Surrogate-model predictions

Pm-3m BaMoO3(111) on P63/mcm Ta5N6(0001) was studied in ML-estimated r²SCAN+rVV10, where its W_sep equals 2.79 J/m². Ti(0001) on a MgSiN2(100) (β-NaFeO2 structure) substrate was studied in ML-estimated r²SCAN+rVV10 (remark: this method failed its lab check), where its W_sep equals 3.04 J/m². monoclinic CuAl(001) deposited on fcc Ag(100) was studied in ML-estimated r²SCAN+rVV10, where its W_sep equals 2.64 J/m². orthorhombic Sr3P4(110) deposited on orthorhombic BaGeO3(001) was studied in ML-estimated r²SCAN+rVV10, where its W_sep equals 0.79 J/m². Within ML-estimated r²SCAN+rVV10, Fe(110) on BN(0001) (layered boron nitride structure) (remark: this method failed its lab check) is found to have a W_sep of 0.8 J/m². orthorhombic PdSi(101) deposited on body-centered tetragonal In(101) was studied in ML-estimated r²SCAN+rVV10, where its W_sep equals 1.69 J/m². Within ML-estimated r²SCAN+rVV10, P63/mmc Tc(0001) on I41/amd Sn(100) is found to have a W_sep of 2.86 J/m². Within ML-estimated r²SCAN+rVV10, orthorhombic Sr3GeO(010) deposited on orthorhombic Ag2BaSnS4(001) is found to have a W_sep of 1.07 J/m². bcc Nb(110) deposited on tetragonal NbPd3(112) was studied in ML-estimated r²SCAN+rVV10, where its W_sep equals 4.21 J/m². Sb(0001) on an Al-terminated LiAlO2(101) (γ-LiAlO2 structure) substrate was studied in ML-estimated r²SCAN+rVV10 (remark: this method failed a lab check: a work of adhesion's change between two substrates), where its W_sep equals 0.37 J/m². Within ML-estimated r²SCAN+rVV10, Cu(001) on a ScPO4(100) (zircon structure) substrate (remark: this method failed a lab check: a work of adhesion's change between two substrates) is found to have a W_sep of 0.72 J/m². hexagonal ScB2(10-11) deposited on cubic GaP(110) was studied in ML-estimated r²SCAN+rVV10 (remark: this method failed a lab check: work of separation), where its W_sep equals 1.76 J/m².